# ML estimates for real and hypothetical materials (not first-principles results)

Calculations on GdHgCd2 (space group Cmcm) with ML-r2SCAN yield a solar absorptivity of the opaque material of 38.0 %. With ML-r²SCAN shifted to the HSE06 gap, we obtain for NaCuAl₂S₄ (sodium copper aluminum sulfide) (space group I4₁/a, No. 88) a limiting efficiency of a 0.5-micrometre-thick solar cell based on the direct absorption spectrum of 0.2 %.